Predictions of a model fitted to DFT for real and hypothetical materials

Formula; Space group; Case; Theory; Ionization potential [eV]
In3BCl6; Cmc2_1, orthorhombic; (110) slab; ML-r2SCAN+rVV10; 5.89